Surrogate-model predictions for known or invented materials:

- amorphous Ta81Co19 oxynitride with 40% N: ML-r2SCAN with HSE06's shift (remark: a learned potential made the glass; this method failed a lab check) estimated E_g (Tauc) 3.3 eV
- trigonal Bi2Cs3I6Cl3(0001) surface in P-3m1: ML-r2SCAN+rVV10 VBM depth below vacuum 6.2 eV
- monoclinic Bi2TeSe2(100) surface in C2/m: ML-RPBE DFT-RPBE CH3 adsorption energy 1.7 eV
- C5H4N4O in Ibam: ML-r2SCAN+rVV10 effective mass (holes) 5 m_e
- CoAl(110) on BaF2(111) (fluorite structure): ML-r2SCAN+rVV10 with HSE06 band edges Schottky barrier Φ_n 3.0 eV
- ML MoSi2N4 supported on Ta2Se: ML-r2SCAN+rVV10 unrelaxed separation energy per unit area 0.3 J/m²
- trigonal SrMg2Bi2(0001)/tetragonal Ag2ZnSnS4(110): ML-r2SCAN+rVV10 (remark: this method failed a lab check) work of separation W_sep 0.9 J/m²
- hexagonal GaAg3I4 in P6_3/mmc: ML-r2SCAN+rVV10 electron effective mass 0.4 m_e
- orthorhombic Pd2Si in Pnma, paired Pd-on-Si and Si-on-Pd antisites, charge: 0: ML-r2SCAN ΔE for site exchange of a nearby atom pair 2.7 eV
- cubic Ti2Y2TeO9 in Fd-3m: ML-r2SCAN+U electron effective mass 2.4 m_e
- non-crystalline 53.1SiO2·33.9ZrO2·13B2O3: ML-r2SCAN with HSE06's shift (remark: a learned potential made the glass; this method failed a lab check) estimated E_g (Tauc) 5.8 eV
- monoclinic ScDyNaKI8 in P2_1/c: ML-r2SCAN and r2SCAN+rVV10 static ε_r 7
- triclinic W2Ga2U2CaS4O12 in P1, Ga self-interstitial (Ga_i), growth conditions giving the lowest defect formation energy: ML-r2SCAN with HSE06 band edges (remark: further charges may be stable) defect formation energy E^f for a mid-gap Fermi level 1.1 eV
- monoclinic MgKPO4(30-4) surface in P2_1, from the bulk band edges: ML-HSE06 VBM depth below vacuum 7.5 eV
- Sr2SiO3Br2 in I4/m: ML-r2SCAN direction-averaged phonon thermal conductivity of the isotopically pure crystal at 300 K from the Boltzmann transport equation with r2SCAN 0.8 W/mK
- non-crystalline Ga28Te30Se42: ML-r2SCAN+rVV10 (remark: a learned potential made the glass) ΔE_f -0.3 eV atom⁻¹
- Cu3Au(111)–Al-terminated LiAlO2(101) (γ-LiAlO2 type) interface: ML-r2SCAN+rVV10 (remark: this method failed a lab check) work of separation W_sep 1.2 J/m²
- ML HfS2 supported on Rh(111): ML-r2SCAN+rVV10 with HSE06 band edges (remark: this method failed a lab check) Schottky barrier Φ_n 0.6 eV
- rhombohedral MgPdF6(01-12)/hexagonal ZnO(10-10): ML-r2SCAN+rVV10 with HSE06 band edges valence-band offset (film minus the substrate) -2.7 eV
- amorphous La55Al45 oxynitride with 94% N: ML-r2SCAN+rVV10 (remark: a learned potential made the glass) density ρ 5.3 g/cm³
- monoclinic RaSe3O10(10-2) surface in P2_1/c: ML-r2SCAN VBM depth below vacuum 8.1 eV
- orthorhombic ordered Cd0.5Zn0.5S in Pna2_1, Li at the Cd position (LiCd): ML-r2SCAN with HSE06 band edges (remark: further charges may be stable) trap level E_t − E_v (0/−) 0.3 eV
- BL ZnAs2O4: ML-r2SCAN+rVV10 (remark: this method failed a lab check) ideal work of separation 0.35 J/m²
- MgS0.25Se0.625Te0.125/In0.375Al0.625As0.8125Sb0.1875 on InP(001): ML-HSE06+SOC (remark: this method failed a lab check) valence-band offset (first layer minus the second layer) -1.4 eV
- Ba(OH)I in Pnma: ML-r2SCAN+rVV10 elastic shear modulus 11 GPa
- MnPd2Ag in I4/mmm, (114) surface: ML-r2SCAN work function φ 4.4 eV
- rhombohedral Mg2K2O3(0001) surface in R-3m: ML-r2SCAN VBM depth below vacuum 1.8 eV
- monoclinic BiRb2SbSe4 in P2_1/c: ML-r2SCAN formation energy per atom -0.9 eV atom⁻¹
- tetragonal SnO2(100)/orthorhombic KCuO2(010), fit 3: ML-r2SCAN+rVV10 with HSE06 band edges valence-band offset (film minus the substrate) -2.5 eV
- tetragonal CuMnK3SeO7(001) surface in I-42m: ML-r2SCAN surface energy per unit area 0.4 J/m²
- non-crystalline Si0.62W0.38O2.04N0.227: ML-r2SCAN+rVV10 (remark: a learned potential made the glass) Young's modulus 58 GPa
- hexagonal Rb2Se2 in P-62m: ML-r2SCAN electron effective mass 0.4 m_e